Estimates, from a fitted model

# ML-estimated band gap [eV]; ML-estimated θ_D [K]; ML-estimated elastic modulus E [GPa]
Ca0.67Sn0.33S is 2.3 323 80
Cs2Ag2Sb2Se5 is 1.7 136 24
NaTa0.1Nb0.9O3 is 3.4 477 140
NdTeCl is 1.7 232 75
Cs4Cd2CuSe5 is 2.4 140 25
Sb6.8As1.2I2O11 is 2.6 209 43
Y0.1Bi2.9SbO7 is 2.9 284 110
K2SrS2O8 is 7.7 357 52